Task: estimate the ML-r2SCAN result for the (111) surface of BaSr2La3Zr3 (space group Cmcm).
Answer: workfunction 2.7 eV